Estimates, from a fitted model

ML-estimated hardness [GPa]:
GdGa2Rh2 | 4.4
BaMn4Li2Si3 | 5.1
Mn0.46Al0.54N | 11
Y2Ta3Si36Ge2 | 9
Mn1.002Os0.993Rh0.004Co0.0018Ge0.0002 | 7.9
Rh2AlC | 7.8
TbFe6Si6 | 12
CoN10 | 2.1